Learned estimates of DFT results for possibly hypothetical materials (not simulated directly).

* Im-3m Fe(110) on R-3m KLaO2(10-14): ML-r²SCAN+rVV10 with HSE06 band edges (remark: this method failed a lab check) electron Schottky barrier 1.93 eV
* Ba3 O6 Rh1 Sm1 (R-3c): ML-r2SCAN CBM effective mass 3.3 m_0
* Zn(BF4)2 (C2/c): ML-r²SCAN+rVV10 hole mass 16.9 m_0
* (001)-oriented Hf5 Li4 O12 surface (C2/c): ML-r2SCAN ionisation energy 6.33 eV
* crystalline Zr$_{3}$Hf gate electrode on amorphous ZrO$_{2}$: ML-r2SCAN (remark: a learned potential made the glass) work of separation W$_{sep}$ without relaxation 4.42 J/m^2
* amorphous Co73Sr18Al9 oxide: ML-r²SCAN+rVV10 (remark: a learned potential made the glass) Young's modulus E 82 GPa
* CuZn(110) on Y2Si2O7(111) (thortveitite structure): ML-r²SCAN+rVV10 (remark: this method failed a lab check) separation work 0.73 J/m^2
* In7 Li1 Si4 Y2 (Imm2): ML-r2SCAN ρ(300 K) 41.0 micro-ohm cm
* Au1 La1 Sb1 (P6$_{3}$/mmc), neutral Sb vacancy defect (Vac$_{Sb}$), Sb-rich: ML-r²SCAN+rVV10 energy of formation 3.19 eV
* Al3 B1 C2 Ta1 Ti2 (P4/mmm): ML-r2SCAN predicted E$_{g}$ 0.00 eV
* (520)-oriented Al2 O1 Zr3 surface (P4$_{1}$32): ML-r2SCAN E$_{vac}$ − E$_{F}$ 3.54 eV
* SrCrB4 (Pbam), (211) surface: ML-RPBE ΔE_OH* (RPBE) -1.75 eV
* Ti$_{3}$AlN(110) on top of trigonal SiO$_{2}$(10-11), lattice match 2: ML-r²SCAN+rVV10 (remark: this method failed a lab check) ideal work of separation (W$_{sep}$) 3.50 J/m^2
* Lu2 O2 S1 (C2): ML-r2SCAN ε(0) 13.2
* Sr$_{0.5}$Pb$_{0.5}$Ti$_{0.75}$Ge$_{0.25}$O$_{3}$/PbHf$_{x}$Ti$_{1-x}$O$_{3}$ (x = 0.5) interface, strained to LaAlO$_{3}$ (001): an ML model of a dielectric-dependent hybrid + SOC (remark: this method failed a lab check) VBO (Sr$_{0.5}$Pb$_{0.5}$Ti$_{0.75}$Ge$_{0.25}$O$_{3}$ relative to PbHf$_{0.5}$Ti$_{0.5}$O$_{3}$) 0.03 eV
* Mn1 Se2 (P-3m1): ML-r²SCAN+rVV10 ω$_{p}$ 2.41 eV